formula & symmetry & method & result \\
\hline
trigonal Mn$_3$FeSi$_3$Ru$_2$ & P3 & ML-DFT (r2SCAN) & hyperbolic bandwidth 0.000 eV \\
tetragonal Pt$_5$CeSb & I4$_1$/a & ML-DFT (r2SCAN) & Debye-averaged speed of sound 2.06 km/s \\